compound  space group  functional  remark  ω_max(Γ) [cm-1]
Li3MoN3  Cc  ML-HSE06  without LO-TO splitting  974
Na2Ni3S4  Fmmm  ML-r2SCAN  without LO-TO splitting  382
BaLiScTe3  Cmcm  ML-r2SCAN+rVV10  without LO-TO splitting  329
La2YTa2NbS12  C2/c  ML-HSEsol  without LO-TO splitting  447
CsBaNbSe4  Pnma  ML-r2SCAN+rVV10  without LO-TO splitting  331
Pr7Sc7InB17O48  C2/c  ML-r2SCAN  without LO-TO splitting  1313
Mn5Te8  P-3m1  ML-r2SCAN+rVV10  without LO-TO splitting  212
C8H9BrN2O  P-1  ML-r2SCAN+rVV10  without LO-TO splitting  3245
Bi2TiO5  Pnma  ML-r2SCAN  without LO-TO splitting  839
AuRh2  Immm  ML-r2SCAN  without LO-TO splitting  207
Li7Nb12O24  P-1  ML-PBEsol+U  without LO-TO splitting  720
Pr2GeCl2  P-3m1  ML-r2SCAN+rVV10  without LO-TO splitting  217
Ba3Li3GeRu3O14  P21/c  ML-r2SCAN  without LO-TO splitting  784
Sc3VN2O12  Cc  ML-r2SCAN  without LO-TO splitting  1398
AgMgInS3  Cm  ML-r2SCAN+rVV10  without LO-TO splitting  372
LiAl7O2N6  Pmc21  ML-r2SCAN  without LO-TO splitting  871
TlGdBeF6  P21/m  ML-r2SCAN  without LO-TO splitting  834
SrMoSbO6  P-31c  ML-r2SCAN  without LO-TO splitting  711
GeRhTe  P21/c  ML-r2SCAN  without LO-TO splitting  274
Sr2ScTaO6  P21/c  ML-r2SCANh  without LO-TO splitting  850
KNa2PO4  Pna21  ML-r2SCANh  without LO-TO splitting  1096
SnRhS  P213  ML-r2SCAN  without LO-TO splitting  323
CrTiTaO6  P-421m  ML-r2SCAN+U  without LO-TO splitting  851
Ga4V2O9  P-3c1  ML-r2SCAN+U  without LO-TO splitting  717